Within ML-r2SCAN, a Ta₂Co/3C-SiC(110) Schottky junction is found to have an interface energy of 1.97 J/m².

barium dimolybdate (BaMo₂O₇) [P-1] was studied in ML-HSE06, where its electronic permittivity equals 3.68.

melt-quenched amorphous Si₄As₁₂Te₈₄ was studied in an ML model of a learned potential, where its density equals 5.57 g/cm³.

melt-quenched amorphous Ge₄₇Si₅Sb₄Se₃₈S₆ was studied in an ML model of a learned potential, where its density equals 4.46 g/cm³.

The (010) face of MoFe₆Ga₅ [Cmmm] was studied in an ML model of the study of adsorption in HSE06+D4 (starting from r²SCAN+rVV10's structures), where its adsorption energy of S by HSE06+D4 equals -1.77 eV.

Within ML-r2SCAN, Ca₂PtAu₂ [C2/m] is found to have a bulk modulus of 69 GPa.

Within ML-r2SCAN, CsTl₃Zn₂B₄O₁₀ [C2] is found to have an electron effective mass of 0.95 m_e.

Within ML-r2SCAN, Mn and Fe on each other's sites in Mn₇Fe [P4/mmm] (charge: 0) is found to have an energy to exchange two nearby atoms of -0.07 eV.